crystal & space group & system & method & remark & ionisation energy [eV] \\
\hline
TcCuO$_{4}$ & Pna2$_{1}$, No. 33 & (010) facet & ML-r²SCAN+U & - & 6.7 \\
BiAuO3 & Pbcm & (010) surface & ML-r2SCAN & - & 5.2 \\
Mg$_{2}$Sr$_{7}$Sb$_{2}$O$_{6}$ & P$\bar{3}$m1, No. 164 & (10$\bar{1}$1) facet & ML-r²SCAN+rVV10 & - & 2.7 \\
ZnAl4HfSn3O15 & P21/m & (001) surface & ML-r2SCAN & - & 7.4 \\
Y12Bi3ZnO28 & P21 & (001) surface & ML-r2SCAN & - & 5.7 \\
InBi$_{2}$Y$_{5}$Se$_{12}$ & C2/c, No. 15 & (11$\bar{1}$) facet & ML-r2SCAN & - & 5.7 \\
HgMgTeS & P2$_{1}$, No. 4 & (10$\bar{1}$) facet & ML-r2SCAN & - & 5.9 \\
Li$_{2}$BaGeS$_{4}$ & I222, No. 23 & (010) facet & ML-r2SCAN & - & 6.3 \\
TlSbO3 & Cmc21 & (100) surface & ML-r²SCAN+U & - & 5.9 \\
C$_{13}$H$_{18}$N$_{2}$O$_{6}$ & P$\bar{1}$, No. 2 & (010) facet & ML-r²SCAN+rVV10 & - & 5.5 \\
HfBa$_{3}$SiO$_{7}$ & P2$_{1}$, No. 4 & (001) facet & ML-r2SCAN & - & 3.9 \\
Ga2Ge2S7 & Cmc21 & (023) surface & ML-r²SCAN+rVV10 & - & 6.3 \\
SnCdCs$_{2}$O$_{4}$ & Cm, No. 8 & (20$\bar{1}$) facet & ML-r²SCAN+rVV10 & - & 3.8 \\
SmAl3C3 & P63/mmc & (10-10) slab & ML-r²SCAN+rVV10 & 4f levels left out & 3.9 \\
Mg$_{4}$CsAs$_{3}$ & P4/mmm, No. 123 & (001) facet & ML-r²SCAN+rVV10 & - & 2.3 \\
Mg2ZnSe2S & P21 & (111) surface & ML-r2SCAN & - & 6.4 \\
indium nitride & R3m, No. 160 & (11$\bar{2}$0) facet & ML-r2SCAN & - & 5.4 \\
InK$_{3}$S$_{3}$ & C2/m, No. 12 & (101) facet & ML-r²SCAN+rVV10 & - & 4.2 \\
Na$_{2}$W·5H$_{2}$O & Cmcm, No. 63 & (112) facet & ML-r²SCAN+rVV10 & - & 3.5 \\
MoScBaKO$_{6}$ & P4$_{2}$/mmc, No. 131 & (001) facet & ML-r²SCAN+rVV10 & - & 4.4 \\
Sr$_{3}$Si$_{2}$Se$_{6}$ & R$\bar{3}$c, No. 167 & (01$\bar{1}$2) facet & ML-r2SCAN & - & 5.0 \\
W$_{2}$AlTlO$_{8}$ & P$\bar{3}$m1, No. 164 & (10$\bar{1}$3) facet & ML-r2SCAN & - & 7.6 \\
Hf$_{5}$Al$_{2}$O$_{13}$ & P2/m, No. 10 & (011) facet & ML-r2SCAN & - & 7.3 \\
NiCuYS$_{4}$ & P4$_{1}$22, No. 91 & (100) facet & ML-r2SCAN & - & 5.4 \\